Estimated by a model fitted to DFT

- cubic Li(100)/hexagonal TiSe(10$\bar{1}$0): estimated r2SCAN+rVV10 W$_{sep}$ 1.32 J m-2
- tetragonal CuInTe$_{2}$(103)/tetragonal AgGaTe$_{2}$(103): estimated r2SCAN+rVV10 W$_{sep}$ 1.25 J m-2
- cubic LiTl(110)/monoclinic Cu$_{6}$Sn$_{5}$(100): estimated r2SCAN+rVV10 W$_{sep}$ 1.31 J m-2
- P63/mmc Ta2AlC(0001) on P21/m Bi2In4S9(001): estimated r2SCAN+rVV10 (remark: this method failed a lab check: work of separation) W$_{sep}$ 3.08 J m-2
- cubic BeTe(111)A/hexagonal WSe$_{2}$(0001): estimated r2SCAN+rVV10 W$_{sep}$ 0.23 J m-2
- monoclinic Ti$_{8}$Se$_{3}$(001)/tetragonal Ta$_{2}$Ni(110): estimated r2SCAN+rVV10 W$_{sep}$ 3.92 J m-2
- Pm-3m Cu3Au(100) on Cmcm Pd3S(110): estimated r2SCAN+rVV10 W$_{sep}$ 3.01 J m-2
- cubic NiSi$_{2}$(111)/hexagonal CuS(0001): estimated r2SCAN+rVV10 W$_{sep}$ 2.08 J m-2
- monoclinic Co$_{2}$Al$_{9}$(001)/trigonal SnS$_{2}$(0001): estimated r2SCAN+rVV10 (remark: this method failed a lab check: work of separation) W$_{sep}$ 1.93 J m-2
- tetragonal YB$_{4}$(100)/orthorhombic LaRh(010): estimated r2SCAN+rVV10 W$_{sep}$ 1.69 J m-2
- trigonal Sc$_{2}$C(01$\bar{1}$1)/hexagonal WSe$_{2}$(0001): estimated r2SCAN+rVV10 (remark: this method failed a lab check: work of separation) W$_{sep}$ 0.8 J m-2
- tetragonal FeNi(001)/trigonal PbSb$_{2}$O$_{6}$(10$\bar{1}$2): estimated r2SCAN+rVV10 (remark: this method failed a lab check: work of separation) W$_{sep}$ 2.97 J m-2
- P6222 NbSi2(10-11) on P63/mmc InSe(0001): estimated r2SCAN+rVV10 (remark: this method failed a lab check: work of separation) W$_{sep}$ 0.55 J m-2
- tetragonal MnGa(001)/tetragonal SrHCl(001): estimated r2SCAN+rVV10 (remark: this method failed a lab check: work of separation) W$_{sep}$ 0.35 J m-2
- orthorhombic Pb$_{3}$O$_{4}$(100)/cubic NaBr(110): estimated r2SCAN+rVV10 W$_{sep}$ 0.42 J m-2
- orthorhombic HfGe$_{2}$(010)/rhombohedral MgPdF$_{6}$(01$\bar{1}$2): estimated r2SCAN+rVV10 (remark: this method failed a lab check: work of separation) W$_{sep}$ 4.68 J m-2
- hexagonal GaN(10$\bar{1}$0)/orthorhombic BaBr$_{2}$(100): estimated r2SCAN+rVV10 W$_{sep}$ 0.66 J m-2
- orthorhombic YGe(010)/cubic LaZn(110): estimated r2SCAN+rVV10 W$_{sep}$ 1.9 J m-2
- Im-3m Li(110) on Pm-3m SrTl(100): estimated r2SCAN+rVV10 W$_{sep}$ 1.52 J m-2
- tetragonal In(110)/orthorhombic CaBr$_{2}$(010): estimated r2SCAN+rVV10 (remark: this method failed a lab check: work of separation) W$_{sep}$ 0.21 J m-2
- trigonal Ti$_{6}$O(0001)/cubic TbN(100): estimated r2SCAN+rVV10 (remark: this method failed a lab check: work of separation) W$_{sep}$ 3.34 J m-2
- tetragonal FeNi(001)/rhombohedral Ti$_{2}$O$_{3}$(01$\bar{1}$2): estimated r2SCAN+rVV10 W$_{sep}$ 2.48 J m-2
- cubic YbPd(111)/cubic ZrMo$_{2}$(111): estimated r2SCAN+rVV10 W$_{sep}$ 3.65 J m-2
- Fm-3m ThP(100) on P213 ZrOS(100): estimated r2SCAN+rVV10 (remark: this method failed a lab check: work of separation) W$_{sep}$ 1.96 J m-2